Estimates, from a fitted model

ML-estimated band gap of In1.92Bi0.08O3 at 300 K: 3.8 eV
Mn2.43Fe0.47Ca0.12Al1.98Si3O4.8S7.2 (RT): ML-estimated shear modulus = 31.8 GPa
At 300 K, SnTlI3 has an ML-estimated band-gap energy of 1.68 eV.
Exercise 4. Use the fact that the ML-estimated energy of formation of Ag1.39Na1.61YCl6 is -1.93 eV/atom.